Surrogate-model predictions

When rhombohedral RbTmO2(0001) on a tetragonal SrS2(112) substrate is calculated with surrogate r²SCAN+rVV10, the interfacial work of separation is 0.4 J/m².

We ran surrogate r²SCAN+rVV10 on γ′-Cu3Al(001) on a tetragonal TiAl(001) substrate and found that its interfacial work of separation is 3.83 J/m².

When pyrite-type PdAs2(110) on a cubic RbCaF3(110) substrate is calculated with surrogate r²SCAN+rVV10 (remark: this method failed a lab check: work of separation), the interfacial work of separation is 0.64 J/m².

When P-3m1 ZrTe2(0001) on R-3m BaSiF6(11-20) is calculated with surrogate r²SCAN+rVV10 (remark: this method failed a lab check: work of separation), the interfacial work of separation is 0.19 J/m².

When orthorhombic Mo2C(111) on a tetragonal K2PdCl4(001) substrate is calculated with surrogate r²SCAN+rVV10 (remark: this method failed a lab check: work of separation), the interfacial work of separation is 1.84 J/m².

When anti-ThCr2Si2-type Gd2BiO2(101) on a fcc Au(111) substrate is calculated with surrogate r²SCAN+rVV10, the interfacial work of separation is 1.16 J/m².

We ran surrogate r²SCAN+rVV10 on Tl(0001)/C54-structured TiSi2(111) (remark: this method has passed no lab check, and failed one on pairs that react) and found that its interfacial work of separation is 1.02 J/m².

We ran surrogate r²SCAN+rVV10 on P63/mmc Er(0001) on Pm-3m NdCd(111) and found that its interfacial work of separation is 2.18 J/m².

When L12 ThRh3(110) on an orthorhombic Rh2S3(001) substrate is calculated with surrogate r²SCAN+rVV10 (remark: this method failed a lab check: work of separation), the interfacial work of separation is 3.27 J/m².

When cubic RuAl(110) on a cubic CoAl(110) substrate is calculated with surrogate r²SCAN+rVV10, the interfacial work of separation is 4.19 J/m².

We ran surrogate r²SCAN+rVV10 on Al(111)/Ca-ended CaTiO3(010) (remark: this method failed a lab check: a work of adhesion's change between two substrates) and found that its interfacial work of separation is 1.12 J/m².

We ran surrogate r²SCAN+rVV10 on orthorhombic SrNbO3(010) on a fcc Au(100) substrate and found that its interfacial work of separation is 1.87 J/m².

When Ti(0001) on BaO-ended BaSnO3(001) (cubic perovskite structure) is calculated with surrogate r²SCAN+rVV10 (remark: this method failed a lab check: a work of adhesion's change between two substrates), the interfacial work of separation is 1.58 J/m².

We ran surrogate r²SCAN+rVV10 on C40 TaGe2(10-10) on a cubic TbHg(100) substrate and found that its interfacial work of separation is 3.06 J/m².

We ran surrogate r²SCAN+rVV10 on orthorhombic La2TiO5(001) on a fluorite CaF2(110) substrate and found that its interfacial work of separation is 1.53 J/m².

We ran surrogate r²SCAN+rVV10 on Sr(111) on YAlO3(001) (orthorhombic perovskite structure) (remark: this method failed a lab check: a work of adhesion's change between two substrates) and found that its interfacial work of separation is 0.99 J/m².

We ran surrogate r²SCAN+rVV10 on bcc Cr(100) on a fcc Ag(111) substrate and found that its interfacial work of separation is 2.25 J/m².

We ran surrogate r²SCAN+rVV10 on Li(110) on HfO2(−111) (baddeleyite structure) (remark: this method failed a lab check: a work of adhesion's change between two substrates) and found that its interfacial work of separation is 1.27 J/m².

When orthorhombic RuB2(110) on a WC-type ZrTe(10-10) substrate is calculated with surrogate r²SCAN+rVV10, the interfacial work of separation is 1.02 J/m².

When hexagonal PdTe(0001) on a B2 VTc(100) substrate is calculated with surrogate r²SCAN+rVV10, the interfacial work of separation is 3.76 J/m².

When hexagonal Sr(10-10) on a monoclinic Ir4Si5(001) substrate is calculated with surrogate r²SCAN+rVV10, the interfacial work of separation is 2.22 J/m².

We ran surrogate r²SCAN+rVV10 on Sr(001)/Ta-ended ε-TaN-structured TaN(0001) (remark: this method has passed no lab check, and failed one on pairs that react) and found that its interfacial work of separation is 2.64 J/m².

We ran surrogate r²SCAN+rVV10 on orthorhombic Pd7Se4(100) on a tetragonal ZrO2(001) substrate (remark: this method failed a lab check: work of separation) and found that its interfacial work of separation is 1.06 J/m².

When rhombohedral NiS(10-11) on a L12 CuAu3(111) substrate is calculated with surrogate r²SCAN+rVV10, the interfacial work of separation is 1.66 J/m².